Approximate values: calculated results with some random noise added.

Our approximate r²SCAN+rVV10 estimate of the work of separation for a film of Rh(111) on WO$_3$($\bar{1}$01) (remark: this method failed a lab check: a work of adhesion's change between two substrates) is 0.53 J m-2.
Based on approximate r2SCAN, the segregation energy per defect for a Σ17(410) grain boundary in Cu with O at interstitial sites 1 and 2 is estimated at -1.1 eV.
For a system consisting of a film of Pt$_3$V on ZrO$_2$ (remark: a learned potential made the glass), the approximate r2SCAN unrelaxed work of separation is about 2.50 J m-2.
Going by approximate r²SCAN with HSE06 band edges, the barrier height Φ$_{Bn}$ for the Cr/InAs(001) metal-semiconductor junction (remark: this method failed a lab check: a barrier's change between two contacts on one III–V crystal; this method failed a lab check: a barrier's change between two nitrides or other such compounds on Si or Ge) should be about -0.2 eV.
According to approximate HSE06, the ΔE$_{seg}$ (In$_{0.5}$Ga$_{0.5}$As bulk → interface) for bismuth substituted for arsenic or phosphorus at the interface between In$_{0.5}$Ga$_{0.5}$As and the InP(001) substrate (1.43×10¹⁴ cm⁻²) equals about 0.15 eV.
Based on approximate r2SCAN, the migration barrier along [0 0 1] for Ag migration by the interstitial mechanism in HfSiO4 (I41/amd, zircon-type, charge +1) is estimated at about 0.08 eV.
Density functional theory with approximate r²SCAN+rVV10 with HSE06 band edges puts the valence band discontinuity ΔE$_v$ (positive if higher in GaS) for CH on GaS (remark: this method failed a lab check: barrier for holes) at -1.63 eV.
The approximate HSE06 data give the (+1/0) donor level above the valence band for a vacancy of O next to a vacancy of O in hexagonal La2O3 (P-3m1) as 4.0 eV.
The approximate r2SCAN prediction for the E(As site, bulk In$_{0.5}$Al$_{0.5}$As) − E(main interface site) of the In$_{0.5}$Al$_{0.5}$As/In$_{0.5}$Ga$_{0.5}$As(001) heterojunction with an interfacial Se_As defect (1.44×10¹⁴ cm⁻²) is 0.16 eV.
Turning to the interface of Ge on Si(001), the approximate HSE06 valence band discontinuity ΔE$_v$ (positive if higher in Ge) amounts to about 0.9 eV.
As for a-Co$_{0.50}$Si$_{0.50}$/Si interface model 1 with As_Si in plane 4 (site 1, 4 Si in the first shell), the segregation energy with respect to a bulk site with approximate r²SCAN (VASP, unrelaxed, cells: 2, k points: 3, spin: False) comes out at about -0.7 eV.
The approximate r2SCAN functional places the change in band lineup (In$_{0.25}$Ga$_{0.75}$N minus GaN) for the In$_{0.25}$Ga$_{0.75}$N/GaN(0001) heterojunction with an interfacial As_N defect (0.71×10¹⁴ cm⁻²) at about -0.06 eV.
The table lists the approximate r2SCAN 2D migration barrier in the (0 0 1) plane for the S–vacancy pair moving on the O sublattice in hexagonal La$_2$O$_3$ (P$\bar{3}$m1, doubly positive) as 1.13 eV.
What does approximate r²SCAN+rVV10 give for the unrelaxed work of separation W$_{sep}$ of the single-layer ZrNCl/Co(0001) interface? 0.7 J m-2.
Approximate HSE06 migration barrier in all three dimensions for B migration by the vacancy mechanism in GaP (F-43m, zinc-blende, on Ga's site, paired with a vacancy of Ga, charge -3) (remark: The lowest form's or the saddle's largest moves, in the smaller cell and then in HSE06, add up to over 0.8 Å, so HSE06's value is less sure): about 3.5 eV.
